At the ML-HSE06 + SOC level, the In0.4375Al0.5625As0.375P0.625–AlAsP (P content 37.5%) heterointerface on GaAs(110) (remark: this method failed a lab check) shows a VBO (first layer − the second layer) of 0.18 eV.

According to ML-HSE06 + SOC, the InP–InAlSb (In content 43.75%) heterointerface on GaAs(001) (remark: this method failed a lab check) has a VBO (first layer − the second layer) of -1.32 eV.

According to ML-HSE06 + SOC, In0.0625Al0.9375As0.25Sb0.75/Al0.125Ga0.875Sb on GaSb(110) (remark: this method failed a lab check) has a VBO (first layer − the second layer) of -0.48 eV.

According to ML-HSE06 + SOC, the InP–Hg0.5Cd0.5S0.9375Se0.0625 heterointerface on InP(001) (remark: this method failed a lab check) has a VBO (first layer − the second layer) of 0.38 eV.

According to ML-HSE06 + SOC, the InGaAs (In content 31.25%)–Hg0.25Cd0.25Mg0.5S0.4375Se0.5625 heterointerface on InP(001) (remark: this method failed a lab check) has a VBO (first layer − the second layer) of 1.24 eV.

At the ML-HSE06 + SOC level, the Zn0.75Cd0.25S0.8125Te0.1875–HgZnS (Hg content 37.5%) heterointerface on In0.375Ga0.625As(001) (remark: this method failed a lab check) shows a VBO (first layer − the second layer) of 0.24 eV.

At the ML-HSE06 + SOC level, the InGaAs (In content 87.5%)–Al0.5625Ga0.4375P0.3125Sb0.6875 heterointerface on In0.625Al0.375As(001) (remark: this method failed a lab check) shows a VBO (first layer − the second layer) of -0.15 eV.

At the ML-HSE06 + SOC level, the ZnCdSe (Zn content 18.75%)–Hg0.125Cd0.3125Mg0.5625Se heterointerface on InAs(110) (remark: this method failed a lab check) shows a VBO (first layer − the second layer) of 0.29 eV.

According to ML-HSE06 + SOC, the Al0.3125Ga0.6875As0.6875Sb0.3125–AlAsSb (Sb content 75%) heterointerface on InAs0.6875Sb0.3125(001) (remark: this method failed a lab check) has a VBO (first layer − the second layer) of 0.27 eV.

According to ML-HSE06 + SOC, the InAs–In0.8125Ga0.1875As0.25P0.75 heterointerface on InP(110) (remark: this method failed a lab check) has a VBO (first layer − the second layer) of 0.49 eV.

At the ML-HSE06 + SOC level, the CdMgSe (Cd content 50%)–Al0.5625Ga0.4375As0.6875Sb0.3125 heterointerface on AlAs(001) (remark: this method failed a lab check) shows a VBO (first layer − the second layer) of -1.45 eV.

At the ML-HSE06 + SOC level, the InGaAs (In content 68.75%)–AlAs0.3125P0.0625Sb0.625 heterointerface on GaSb(110) (remark: this method failed a lab check) shows a VBO (first layer − the second layer) of 0.00 eV.